# Estimates from a network trained on simulations (not calculations)

Compound, Functional, Remark, n-type barrier height [eV]
Ti3SiC2 on Si(111), ML-r2SCAN with HSE06 band edges, this method failed a lab check, 0.39